| Formula | Symmetry | System | Theory | Remark | Result |
|---|---|---|---|---|---|
| amorphous Y76Bi19Si5 oxide | - | - | ML-r2SCAN with HSE06's shift | a learned potential made the glass; this method failed a lab check | estimated Tauc gap 3.82 eV |
| ordered GaTe0.75S0.25 | P3m1 | - | ML-G0W0 with spin-orbit coupling | - | estimated band gap Eg 1.17 eV |
| Ga3TcZr3 | C2/m | - | ML-r2SCAN meta-GGA | - | B0 133 GPa |
| Si15.1B15.1Mg5.7Hf1.9O62.3 glass | - | - | ML-r2SCAN meta-GGA | a learned potential made the glass | static relative permittivity εr 5.01 |
| In17.2Al14B8.8O60 glass | - | - | ML-r2SCAN+rVV10 | a learned potential made the glass | density 4.78 g/cc |
| Rb2CoPd2S2O2 | Fmmm | (111) surface, from the bulk band edges | ML-HSE06 hybrid DFT | - | VBM depth below vacuum 4.54 eV |
| Fm-3m Au(111) on P4/nmm NaMgAs(001) | - | - | ML-r2SCAN+rVV10 | this method failed a lab check | interfacial work of separation 0.86 J/m^2 |
| Ca2Ge7O16 | R-3 | Ca_i, defect formation energy minimized over growth conditions | ML-r2SCAN with HSE06 band edges | further charges may be stable | defect formation energy at mid-gap 0.96 eV |
| Zr–Si–O–N glass (27.9 at.% Zr, 6.1 at.% Si, 62 at.% O and 4 at.% N) | - | - | ML-r2SCAN+rVV10 | a learned potential made the glass | formation energy E_f -3.40 eV atom⁻¹ |
| NaCuHfSe3 | Pnma | - | ML-r2SCAN+rVV10 | - | shear elastic modulus 21.6 GPa |
| AsTc | Pm-3m | (110) surface | ML-r2SCAN meta-GGA | - | work function Φ 4.66 eV |
| SrAlIO6 | Cm | - | ML-r2SCAN meta-GGA | - | effective hole mass 6.4 m_e |
| Rb2PtH4 | P-1 | - | ML-r2SCAN meta-GGA | without LO-TO splitting | maximum zone-center phonon frequency (no LO-TO splitting) 2154 cm^-1 |
| interface between PtCoO2 and zinc sulfide (001) | - | - | ML-r2SCAN with HSE06 band edges | this method failed a lab check | φBn 2.14 eV |
| HfBa2S4 | Pbam | (001) surface | ML-r2SCAN+rVV10 | - | surface energy per unit area 0.61 J/m^2 |
| AlZn3CuS5 | P1 | - | ML-r2SCAN+rVV10 | without LO-TO splitting | maximum zone-center phonon frequency (no LO-TO splitting) 438 cm^-1 |